formula; space group; system; functional; result
SAs; P-43n; V_S^{0}, S-rich; ML-DFT (r2SCAN); defect formation energy 0.89 eV
Pd3B/ZnO (000-1) stack; -; -; ML-DFT (r2SCAN); interfacial energy σ 1.19 J/m²